ML-r²SCAN gives YCoGa4 (Pmma, #51) a ħω_p of 2.74 eV.

ML-r²SCAN gives the (1 0 1) surface plane of MgTiFeIr (Imm2, #44) a work function φ of 3.60 eV.

ML-HSE06 + spin-orbit coupling predicts that the junction between In0.4375Ga0.5625As0.625P0.375 and GaAs, pseudomorphic on GaAs(001) (remark: this method failed a lab check) has a conduction band discontinuity ΔEc (positive if higher in GaAs) of 0.14 eV.

ML-r2SCAN with HSE06 band edges gives VAu2 on ZnO (0001) (remark: this method failed a lab check) an n-type SBH of -0.59 eV.